1. TiRu on ZnTe(001): ML-r2SCAN with HSE06 band edges (remark: this method failed a lab check) n-type Schottky barrier height 1.30 eV
2. ZrZn on CdSe(0001): ML-r2SCAN with HSE06 band edges (remark: this method failed a lab check) n-type Schottky barrier height -0.43 eV
3. Au3In contact to aluminum nitride (000-1): ML-r2SCAN with HSE06 band edges (remark: this method failed a lab check) n-type Schottky barrier height 3.74 eV
4. AuSn contact to zinc selenide (001): ML-r2SCAN with HSE06 band edges (remark: this method failed a lab check) n-type Schottky barrier height 1.04 eV
5. YNi contact to aluminum phosphide (001): ML-r2SCAN with HSE06 band edges (remark: this method failed a lab check) n-type Schottky barrier height 0.34 eV
6. Mg2Au contact to zinc oxide (000-1): ML-r2SCAN with HSE06 band edges (remark: this method failed a lab check) n-type Schottky barrier height 0.09 eV
7. diyttrium carbide contact to 6H-SiC(000-1): ML-r2SCAN with HSE06 band edges (remark: this method failed a lab check) n-type Schottky barrier height 2.20 eV
8. titanium carbide contact to zinc oxide (000-1): ML-r2SCAN with HSE06 band edges (remark: this method failed a lab check) n-type Schottky barrier height -0.15 eV
9. dirhodium phosphide contact to cadmium sulfide (10-10): ML-r2SCAN with HSE06 band edges (remark: this method failed a lab check) n-type Schottky barrier height 0.37 eV
10. CuS2 on InAlAs2(001): ML-r2SCAN with HSE06 band edges (remark: this method failed a lab check) n-type Schottky barrier height 0.56 eV
11. Sc3RuC4 contact to cadmium selenide (0001): ML-r2SCAN with HSE06 band edges (remark: this method failed a lab check) n-type Schottky barrier height -0.54 eV
12. Pd2As contact to zinc telluride (001): ML-r2SCAN with HSE06 band edges (remark: this method failed a lab check) n-type Schottky barrier height 1.36 eV
13. V3Ir contact to aluminum nitride (000-1): ML-r2SCAN with HSE06 band edges (remark: this method failed a lab check) n-type Schottky barrier height 2.38 eV
14. lanthanum monotelluride contact to zinc sulfide (001): ML-r2SCAN with HSE06 band edges (remark: this method failed a lab check) n-type Schottky barrier height 0.87 eV
15. LaPd3 on BAs(001): ML-r2SCAN with HSE06 band edges (remark: this method failed a lab check) n-type Schottky barrier height 1.40 eV
16. Nb6C5 contact to silicon(110): ML-r2SCAN with HSE06 band edges (remark: this method failed a lab check) n-type Schottky barrier height 0.35 eV
17. YRh5 contact to gallium phosphide (100): ML-r2SCAN with HSE06 band edges (remark: this method failed a lab check) n-type Schottky barrier height 1.14 eV
18. ruthenium diboride contact to gallium arsenide (110): ML-r2SCAN with HSE06 band edges (remark: this method failed a lab check) n-type Schottky barrier height 0.52 eV
19. nickel diarsenide contact to 3C-SiC(110): ML-r2SCAN with HSE06 band edges (remark: this method failed a lab check) n-type Schottky barrier height 0.60 eV
20. Pt3Pb contact to silicon(100): ML-r2SCAN with HSE06 band edges (remark: this method failed a lab check) n-type Schottky barrier height 0.64 eV
21. TaSi2 on β-Ga2O3(-201): ML-r2SCAN with HSE06 band edges (remark: this method failed a lab check) n-type Schottky barrier height -0.01 eV
22. Sc2Pt contact to silicon(110): ML-r2SCAN with HSE06 band edges (remark: this method failed a lab check) n-type Schottky barrier height 0.30 eV
23. V3Pt on 4H-SiC(000-1): ML-r2SCAN with HSE06 band edges (remark: this method failed a lab check) n-type Schottky barrier height 1.24 eV
24. ErPt3 contact to 4H-SiC(0001): ML-r2SCAN with HSE06 band edges (remark: this method failed a lab check; 4f levels left out) n-type Schottky barrier height 1.57 eV
25. MgLa on Ge(111): ML-r2SCAN with HSE06 band edges (remark: this method failed a lab check) n-type Schottky barrier height 0.47 eV
26. VPd2 on AlN(10-10): ML-r2SCAN with HSE06 band edges (remark: this method failed a lab check) n-type Schottky barrier height 2.85 eV
27. MoIr3 contact to gallium nitride (0001): ML-r2SCAN with HSE06 band edges (remark: this method failed a lab check) n-type Schottky barrier height 1.74 eV
28. Mg5Ga2 on c-BN(001): ML-r2SCAN with HSE06 band edges (remark: this method failed a lab check) n-type Schottky barrier height 3.02 eV
29. titanium diboride contact to SiGe(110): ML-r2SCAN with HSE06 band edges (remark: this method failed a lab check) n-type Schottky barrier height 0.63 eV
30. zirconium dodecaboride contact to zinc selenide (110): ML-r2SCAN with HSE06 band edges (remark: this method failed a lab check) n-type Schottky barrier height 0.61 eV
31. Sc5Sn3 contact to 3C-SiC(100): ML-r2SCAN with HSE06 band edges (remark: this method failed a lab check) n-type Schottky barrier height 0.28 eV
32. niobium dihydride contact to c-BN(110): ML-r2SCAN with HSE06 band edges (remark: this method failed a lab check) n-type Schottky barrier height 3.19 eV